Within ML-r2SCAN, tetragonal LaYGa2O6 (#88) is found to have a formation energy of -3.0 eV atom⁻¹.

Within ML-r2SCAN, hexagonal Hf2ZrO (#194) is found to have a formation energy of -1.4 eV atom⁻¹.

Within ML-r2SCAN+rVV10, monoclinic B15H11N3O3 (#9) is found to have a formation energy of -0.5 eV atom⁻¹.

Within ML-optB88-vdW, rhombohedral Mo4Si2P7 (#160) is found to have a formation energy of -0.5 eV atom⁻¹.

monoclinic Tl5PbSi3 (#11) was studied in ML-r2SCAN, where its formation energy equals 0.1 eV atom⁻¹.

cubic SnSe (tin selenide) (#198) was studied in ML-r2SCAN, where its formation energy equals -0.4 eV atom⁻¹.

orthorhombic BaSrZn5Bi2GeO6 (#38) was studied in ML-r2SCAN, where its formation energy equals -1.6 eV atom⁻¹.

monoclinic Nb4OTe9I4 (#15) was studied in ML-r2SCAN+rVV10, where its formation energy equals -0.7 eV atom⁻¹.

Within ML-r2SCAN+rVV10, tetragonal C17H18OS2 (#141) is found to have a formation energy of 0.0 eV atom⁻¹.

monoclinic Pd2GaSbAs (#11) was studied in ML-r2SCAN+rVV10, where its formation energy equals -0.4 eV atom⁻¹.

Within ML-r2SCAN+rVV10, Y2Sb (I4/mmm) is found to have a formation energy of -1.0 eV atom⁻¹.

Within ML-r2SCAN, triclinic MgAl3SiP5 (#1) is found to have a formation energy of -0.6 eV atom⁻¹.

orthorhombic Nb3VMo4 (#47) was studied in ML-r2SCAN, where its formation energy equals -0.1 eV atom⁻¹.

orthorhombic Na2Pt3S4 (#69) was studied in ML-r2SCAN+rVV10, where its formation energy equals -0.7 eV atom⁻¹.

Within ML-r2SCAN, orthorhombic Mg4InSn3 (#47) is found to have a formation energy of -0.1 eV atom⁻¹.

Within ML-r2SCAN, orthorhombic Sc5TaIr6 (#71) is found to have a formation energy of -1.0 eV atom⁻¹.